Machine-learning estimates, not calculations

At the ML-predicted r2SCAN+rVV10 level, the interface between Ga(010) and LaAlO₃(112̄0) (rhombohedral perovskite structure) (remark: this method failed a lab check: a work of adhesion's change between two substrates) shows a work of separation W_sep of 1.02 J/m^2.
At the ML-predicted r2SCAN+rVV10 level, Fm-3m Ca(111) on Im-3m Cr(100) shows a work of separation W_sep of 1.69 J/m^2.
At the ML-predicted r2SCAN+rVV10 level, an Ag₃AsS₄(010)/BaSi₂O₅(100) stack shows a work of separation W_sep of 0.28 J/m^2.
According to ML-predicted r2SCAN+rVV10, a ZnTe(100)/Ga₄GeO₈(001) stack has a work of separation W_sep of 0.75 J/m^2.
At the ML-predicted r2SCAN+rVV10 level, a HfGe₂(010)/V₆Si₅(010) stack shows a work of separation W_sep of 3.22 J/m^2.
At the ML-predicted r2SCAN+rVV10 level, I41/amd Sn(100) on P-1 Fe3Al2Si3(001) (remark: this method failed a lab check: work of separation) shows a work of separation W_sep of 2.25 J/m^2.
According to ML-predicted r2SCAN+rVV10, a Hf₂Si(211)/Co₂FeAl(111) stack has a work of separation W_sep of 4.54 J/m^2.
According to ML-predicted r2SCAN+rVV10, a ScNi₂(110)/TlInS₂(0001) stack (remark: this method failed a lab check: work of separation) has a work of separation W_sep of 1.55 J/m^2.
According to ML-predicted r2SCAN+rVV10, a Th(100)/Ti₂Se(100) stack has a work of separation W_sep of 2.61 J/m^2.
According to ML-predicted r2SCAN+rVV10, a BaPd(111)/β-Co(111) stack has a work of separation W_sep of 2.08 J/m^2.
According to ML-predicted r2SCAN+rVV10, an Ag₂ZnSnS₄(001)/HfSe₃(001) stack has a work of separation W_sep of 0.37 J/m^2.
At the ML-predicted r2SCAN+rVV10 level, a Nb₃Ge(100)/NaN₃(011̄2) stack (remark: this method failed a lab check: work of separation) shows a work of separation W_sep of 0.98 J/m^2.
At the ML-predicted r2SCAN+rVV10 level, Fm-3m LaSe(100) on P4/nmm TmOI(001) (remark: this method failed a lab check: work of separation) shows a work of separation W_sep of 0.67 J/m^2.
According to ML-predicted r2SCAN+rVV10, a CoSn₂(110)/Ti₂O(101̄0) stack has a work of separation W_sep of 3.86 J/m^2.
At the ML-predicted r2SCAN+rVV10 level, a hexagonal Co(0001)/RuTe₂(110) stack (remark: this method failed a lab check: work of separation) shows a work of separation W_sep of 2.06 J/m^2.
At the ML-predicted r2SCAN+rVV10 level, a Cu₂GeTe₃(101)/PtCoO₂(0001) stack shows a work of separation W_sep of 3.27 J/m^2.
At the ML-predicted r2SCAN+rVV10 level, R-3m RbErS2(0001) on Fd-3m Ge(111) shows a work of separation W_sep of 0.35 J/m^2.
At the ML-predicted r2SCAN+rVV10 level, a Pt(111)/AuSn(101̄0) stack shows a work of separation W_sep of 2.47 J/m^2.
At the ML-predicted r2SCAN+rVV10 level, a Zr₅Si₃(101̄0)/Ti₃AlC₂(0001) stack shows a work of separation W_sep of 4.06 J/m^2.
At the ML-predicted r2SCAN+rVV10 level, I4/mmm HfH2(101) on P42/nmc ZrO2(001) (remark: this method failed a lab check: work of separation) shows a work of separation W_sep of 1.75 J/m^2.
At the ML-predicted r2SCAN+rVV10 level, an In(110)/AuBr(001) stack (remark: this method failed a lab check: work of separation) shows a work of separation W_sep of 0.3 J/m^2.
According to ML-predicted r2SCAN+rVV10, Fd-3m YRh2(100) on P6/mmm LaCu2(10-11) has a work of separation W_sep of 2.89 J/m^2.
At the ML-predicted r2SCAN+rVV10 level, an ErMg(111)/CuAu(110) stack shows a work of separation W_sep of 3.09 J/m^2.
According to ML-predicted r2SCAN+rVV10, a RuB₂(100)/HfB₂(0001) stack has a work of separation W_sep of 5.16 J/m^2.
According to ML-predicted r2SCAN+rVV10, an InI(001)/cubic C(111) stack has a work of separation W_sep of 1.3 J/m^2.
At the ML-predicted r2SCAN+rVV10 level, a CaTiO₃(010)/Cu₃VS₄(100) stack shows a work of separation W_sep of 1.09 J/m^2.
At the ML-predicted r2SCAN+rVV10 level, Pnma GeSe(100) on Fm-3m MgSe(100) shows a work of separation W_sep of 0.35 J/m^2.
At the ML-predicted r2SCAN+rVV10 level, a V₃S(100)/Cu(111) stack shows a work of separation W_sep of 2.9 J/m^2.
At the ML-predicted r2SCAN+rVV10 level, a SmRh(100)/KHoS₂(0001) stack (remark: this method failed a lab check: work of separation) shows a work of separation W_sep of 0.82 J/m^2.
According to ML-predicted r2SCAN+rVV10, a Zr₃Te(110)/SrRuO₃(100) stack has a work of separation W_sep of 4.1 J/m^2.
According to ML-predicted r2SCAN+rVV10, a LaB₆(111)/ZnGa₂O₄(111) stack (remark: this method failed a lab check: work of separation) has a work of separation W_sep of 1.91 J/m^2.
According to ML-predicted r2SCAN+rVV10, Pm-3m CuAu3(110) on Pm-3m NbIr3(111) has a work of separation W_sep of 3.34 J/m^2.